Predictions of a model fitted to DFT for real and hypothetical materials (not simulated directly).

Fe(110) in contact with KMgF$_{3}$(110)
functional: ML-r2SCAN+rVV10 with HSE06 band edges
n-type Schottky barrier: 3.2 eV

Au(001) in contact with LaInO$_{3}$(010)
functional: ML-r2SCAN+rVV10 with HSE06 band edges
n-type Schottky barrier: 2.6 eV